Approximate values from a learned model

According to ML-HSE06, LiCdP (F-43m) has a predicted bandgap energy of 1.4 eV.